Rough figures, taken from calculations and perturbed at random

Q: What does approximate HSE06 give for Ti replacing a Hf atom beside a Sc atom occupying a Hf site in polar orthorhombic HfO2?
A: The binding energy (positive if they attract) (Sc_Hf(-1) + Ti_Hf(0) → Sc_Hf–Ti_Hf(-1)) is 0.19 eV.